Output of a DFT surrogate for possibly hypothetical materials.

When a neutral O vacancy in ZrTiSiSnO8 (P-1) (O-rich) is calculated with ML-r²SCAN, the formation energy E_f is 4.2 eV.
We ran ML-HSE on the point defect v_O× in V₂CaO₆ (P3̄1m) (in the oxygen-rich limit) and found that its formation energy E_f is 2.6 eV.
We ran ML-r²SCAN on a neutral F vacancy in Cs2SnH4F10 (P21/c) (F-rich) and found that its formation energy E_f is 4.4 eV.
We ran ML-r²SCAN on a neutral Zn vacancy in Y2ZnGeO6 (C2/c) (Zn-rich) and found that its formation energy E_f is 5.7 eV.